This document contains no calculations or measurements, only machine-learned estimates of what each named method would give. Some random noise has been added.

With the ML-predicted HSE06 functional, the pair binding energy (energy of the isolated neutral defects minus that of the neutral pair) for the Fe_Si substitutional defect immediately neighbouring a single H interstitial in Si works out to 1.9 eV.
Evaluating the separation energy per unit area (after relaxation, impurity kept on the side that minimizes the energy) for the In(101)/rock salt-type SrO(001) boundary decorated with a sheet density of 1.3e15 B atoms per cm² (remark: not checked against measurements) with ML-predicted r2SCAN gives about 1.1 J/m².
Property: pair dissociation energy (energy needed to split the neutral pair into isolated neutral defects); system: Se substituting for Mo directly beside a vacancy left by a missing Mo atom in monolayer MoTe2; ML-predicted HSE06 value: about 1.0 eV.
Note that the ML-predicted HSE06 binding energy for the 1NN complex of one Fe atom in an interstitial position with substitutional Ag on the Si site in zircon, ZrSiO4 (remark: all defects neutral) is 6.15 eV.
For a vacancy on the O sublattice and substitutional Be on the Ce site side by side in CeO2 (Fm-3m), we find the ML-predicted HSE06 neutral complex binding energy to be about 3.3 eV.
The ML-predicted r2SCAN film-substrate work of separation (including relaxation, with the impurity remaining on the surface where it is more stable) for the Co(0001)/Ta2O5(100) (B-type pentoxide structure) junction incorporating 5.0e14 N atoms per square centimetre (remark: not checked against measurements) is 0.8 J/m2.
Note on interstitial O as a nearest neighbour of one Zr atom in an interstitial position in ZrSiO4: neutral-pair binding energy (positive when the pair is more stable than its separate neutral parts) with ML-predicted HSE06 is 5.54 eV.
